Estimates, from a fitted model

For each compound: ML-estimated elastic constant C12 [GPa]; ML-estimated highest Raman-active frequency [cm⁻¹]; ML-estimated thermal conductivity λ [W/mK]
Be4Br6O19 = 13.4 991 2.91
B2Ni3 = 182 685 26.2
I2KRb = 4.83 100 1.54
Ho2Pt3 = 111 196 13.8
Ga2Lu = 62 244 21.2
BaMnIrO6 (P312) = 100 701 4.25
cubic Ti0.2Mo0.8 (Im-3m) = 152 297 93
PbMg0.38Ta0.62O3 = 81 827 1.54
CoH2 (P42/mnm) = 93 1402 26.5
C0.95Ge0.05 = 125 1371 393
Au7Ru8 = 173 212 40.7
TbAs0.2P0.8 = 31.3 279 5.4
Fe2.925Ca0.0761Pb0.0049Mg0.069Al1.9Si3O12 = 111 1014 4.27
Br14FeK4Te2 = 10.9 221 0.461
GeMo5O2 = 168 519 11.8
tetragonal barium bromochloride (BaBrCl) (P4/nmm) = 19.3 179 1.06
Ba2O13SiW3 = 66 1126 1.59
Ti0.28V0.72 = 112 294 14.8
Mg0.96Li0.04 = 22.8 293 109
Hf6NiS22Tb6 = 41.1 372 1.22
Hf0.15Zr0.85C = 105 589 29.0
Cr3Rh = 84 278 9.3
rhombohedral Pd20Se7 (R-3) = 113 256 3.89
CoGeNi = 137 300 12.7